Sr3Ca3Mn5Bi5O30 (space group No. 5); ML-HSE06 hybrid DFT; predicted energy gap: 1.3 eV
Sr3Te2 (space group I41md); ML-HSE06 hybrid DFT; predicted energy gap: 0.0 eV
Ge2Sb2O7 (space group No. 227); an ML model of an optimally tuned hybrid with spin-orbit coupling; predicted energy gap: 3.0 eV
Cd2AlNbO6 (space group Imm2); ML-HSE06 hybrid DFT; predicted energy gap: 3.7 eV
Li2NiRh2O6 (space group C2/m); ML-HSE06 hybrid DFT; predicted energy gap: 0.6 eV
BeAlPS (space group No. 160); ML-HSE06 hybrid DFT; predicted energy gap: 2.7 eV
CrPtSe2F16 (space group No. 2); ML-HSE06 hybrid DFT; predicted energy gap: 2.8 eV
Cs2CrW2Se2S6 (space group No. 15); ML-HSE06 hybrid DFT; predicted energy gap: 1.9 eV